Estimates for ideal, clean interfaces

1. tetragonal Mo5Si3 (100) on top of cubic CaO (100): estimated r2SCAN+rVV10 (remark: this method failed a lab check: work of separation) W_sep 1.78 J/m^2
2. cubic GeTe (100) on top of orthorhombic Ba3P4 (110): estimated r2SCAN+rVV10 W_sep 0.64 J/m^2
3. orthorhombic Pd3B (001) on top of rhombohedral Ti2O3 (01-12): estimated r2SCAN+rVV10 W_sep 1.93 J/m^2
4. cubic MgAu (111) on top of hexagonal Co (0001): estimated r2SCAN+rVV10 W_sep 2.72 J/m^2
5. cubic TaIr3 (100) on top of tetragonal Mo3B2 (100): estimated r2SCAN+rVV10 W_sep 5.73 J/m^2
6. hexagonal Co (10-10) on top of cubic NiAl (110): estimated r2SCAN+rVV10 W_sep 3.74 J/m^2
7. orthorhombic Ga (100) on top of trigonal SrMg2As2 (0001): estimated r2SCAN+rVV10 (remark: this method failed a lab check: work of separation) W_sep 1 J/m^2
8. cubic VN (100) on top of cubic TiPtSn (100): estimated r2SCAN+rVV10 (remark: this method failed a lab check: work of separation) W_sep 1.41 J/m^2